Machine-learning estimates for real and hypothetical materials (not simulated directly).

Formula & Theory & Remark & Estimated Tauc gap [eV] \\
\hline
amorphous PbO–SiO2 (51 mol% PbO, 49 mol% SiO2) & ML-r2SCAN with HSE06's shift & a learned potential made the glass; this method failed a lab check & 3.9 \\